an ML model of a dielectric-dependent hybrid with spin–orbit coupling predicts that the Ca<sub>0.5</sub>Pb<sub>0.5</sub>HfO<sub>3</sub>/BiScO<sub>3</sub> heterojunction (substrate: LaScO<sub>3</sub>(001)) (remark: this method failed a lab check) has a band offset VBM(Ca<sub>0.5</sub>Pb<sub>0.5</sub>HfO<sub>3</sub>) − VBM(BiScO<sub>3</sub>) of 0.21 eV.
an ML model of a dielectric-dependent hybrid with spin–orbit coupling gives the LaLuO<sub>3</sub>/SrSnO<sub>3</sub> heterojunction (substrate: LaAl<sub>0.5</sub>Y<sub>0.5</sub>O<sub>3</sub>(001)) (remark: this method failed a lab check) a band offset VBM(LaLuO<sub>3</sub>) − VBM(SrSnO<sub>3</sub>) of 1.16 eV.
an ML model of a dielectric-dependent hybrid with spin–orbit coupling predicts that the KNbO<sub>3</sub>/Ba<sub>0.5</sub>Sr<sub>0.5</sub>TiO<sub>3</sub> heterojunction (substrate: LaAl<sub>0.75</sub>Sc<sub>0.25</sub>O<sub>3</sub>(001)) (remark: this method failed a lab check) has a band offset VBM(KNbO<sub>3</sub>) − VBM(Ba<sub>0.5</sub>Sr<sub>0.5</sub>TiO<sub>3</sub>) of -0.33 eV.
an ML model of a dielectric-dependent hybrid with spin–orbit coupling gives β-Al1.25Ga0.75O3/β-Al1.5Ga0.5O3 on β-AlGaO3(001) (remark: this method failed a lab check) a band offset VBM(β-Al<sub>1.25</sub>Ga<sub>0.75</sub>O<sub>3</sub>) − VBM(β-Al<sub>1.5</sub>Ga<sub>0.5</sub>O<sub>3</sub>) of 0.08 eV.
an ML model of a dielectric-dependent hybrid with spin–orbit coupling predicts that the β-Ga<sub>2</sub>O<sub>3</sub>/β-Al<sub>0.75</sub>In<sub>0.5</sub>Ga<sub>0.75</sub>O<sub>3</sub> heterojunction (substrate: β-Al<sub>0.25</sub>Ga<sub>1.75</sub>O<sub>3</sub>(010)) (remark: this method failed a lab check) has a band offset VBM(β-Ga<sub>2</sub>O<sub>3</sub>) − VBM(β-Al<sub>0.75</sub>In<sub>0.5</sub>Ga<sub>0.75</sub>O<sub>3</sub>) of -0.08 eV.
an ML model of a dielectric-dependent hybrid with spin–orbit coupling gives the β-(Al<sub>0.375</sub>Ga<sub>0.625</sub>)<sub>2</sub>O<sub>3</sub>/β-Al<sub>1.25</sub>In<sub>0.5</sub>Ga<sub>0.25</sub>O<sub>3</sub> heterojunction (substrate: β-Al<sub>0.5</sub>In<sub>0.25</sub>Ga<sub>1.25</sub>O<sub>3</sub>(001)) (remark: this method failed a lab check) a band offset VBM(β-Al<sub>0.75</sub>Ga<sub>1.25</sub>O<sub>3</sub>) − VBM(β-Al<sub>1.25</sub>In<sub>0.5</sub>Ga<sub>0.25</sub>O<sub>3</sub>) of 0.07 eV.
an ML model of a dielectric-dependent hybrid with spin–orbit coupling predicts that the KNbO<sub>3</sub>/LaBiO<sub>3</sub> heterojunction (substrate: K<sub>0.5</sub>Ag<sub>0.5</sub>NbO<sub>3</sub>(001)) (remark: this method failed a lab check) has a band offset VBM(KNbO<sub>3</sub>) − VBM(LaBiO<sub>3</sub>) of -0.87 eV.
an ML model of a dielectric-dependent hybrid with spin–orbit coupling gives the LaYO<sub>3</sub>/NaTaO<sub>3</sub> heterojunction (substrate: SrHfS<sub>3</sub>(001)) (remark: this method failed a lab check) a band offset VBM(LaYO<sub>3</sub>) − VBM(NaTaO<sub>3</sub>) of 0.15 eV.
an ML model of a dielectric-dependent hybrid with spin–orbit coupling gives the KTa<sub>0.25</sub>Nb<sub>0.75</sub>O<sub>3</sub>/KTaO<sub>3</sub> heterojunction (substrate: Sr<sub>0.5</sub>Pb<sub>0.5</sub>HfO<sub>3</sub>(001)) (remark: this method failed a lab check) a band offset VBM(KTa<sub>0.25</sub>Nb<sub>0.75</sub>O<sub>3</sub>) − VBM(KTaO<sub>3</sub>) of 0.19 eV.
an ML model of a dielectric-dependent hybrid with spin–orbit coupling predicts that Sr0.5Ca0.5ZrO3/KNbO3 on KNbO3(001) (remark: this method failed a lab check) has a band offset VBM(Sr<sub>0.5</sub>Ca<sub>0.5</sub>ZrO<sub>3</sub>) − VBM(KNbO<sub>3</sub>) of -0.47 eV.
an ML model of a dielectric-dependent hybrid with spin–orbit coupling gives the β-Ga<sub>2</sub>O<sub>3</sub>/β-(Al<sub>0.125</sub>Ga<sub>0.875</sub>)<sub>2</sub>O<sub>3</sub> heterojunction (substrate: β-Al<sub>0.75</sub>In<sub>0.25</sub>GaO<sub>3</sub>(001)) (remark: this method failed a lab check) a band offset VBM(β-Ga<sub>2</sub>O<sub>3</sub>) − VBM(β-Al<sub>0.25</sub>Ga<sub>1.75</sub>O<sub>3</sub>) of -0.01 eV.
an ML model of a dielectric-dependent hybrid with spin–orbit coupling predicts that BiAl0.75Sc0.25O3/NaSbO3 on SrTiO3(001) (remark: this method failed a lab check) has a band offset VBM(BiAl<sub>0.75</sub>Sc<sub>0.25</sub>O<sub>3</sub>) − VBM(NaSbO<sub>3</sub>) of 1.51 eV.